Surrogate-model predictions

monoclinic HfO2 (space group P21/c), Mo on Hf's site next to Sc on Hf's site | surrogate HSE06 hybrid DFT (remark: shallow levels aren't counted) | (0/−) defect level above the top of the valence band 3.48 eV
theta-Al2O3, complex of molybdenum replacing aluminum and tungsten replacing aluminum | ML-HSE06 hybrid DFT (remark: shallow levels aren't counted) | (2+/+) defect level above the top of the valence band 3.1 eV